| compound | space group | system | method | remark | result |
|---|---|---|---|---|---|
| HfInNiRh | P21/m | - | ML-r2SCAN, quasi-harmonic to first order | - | mean linear thermal expansion coefficient at 300 K from r2SCAN 10.5 ppm/°C |
| PdSeO3 | P21/m | Mn on O's site | ML-r2SCAN+rVV10 with HSE06 band edges | further charges may be stable | acceptor ionization energy (0/−) 1.93 eV |
| AuTi2Pt | Cm | - | ML-r2SCAN+rVV10 | - | E_form -0.68 eV atom⁻¹ |
| EuHfO3Cl | P21/c | - | ML-r2SCAN+rVV10 | - | compression modulus 93 GPa |
| Zr4NiAg (103) surface | P4/mmm | - | ML-DFT-r2SCAN | - | vacuum work function 3.88 eV |
| BaCaIn12Ga12O38 | P21/m | - | ML-DFT-r2SCAN | - | estimated bandgap 2.34 eV |
| SrZnNi4Sn2Ru3 | P1 | - | ML-r2SCAN+rVV10 | - | E_form -0.12 eV atom⁻¹ |
| Sr2Al12Ga2NiPt | Immm | - | ML-DFT-r2SCAN | - | compression modulus 79 GPa |